Output of a DFT surrogate

At the ML-r2SCAN+U level, KLaCu2F8 (I422) shows a net magnetic moment of 0.00 μB/atom.
According to ML-DD-r2SCANH, B2O2S (P21) has an excess of the least direct gap over the band gap by DD-r2SCANH of 0.36 eV.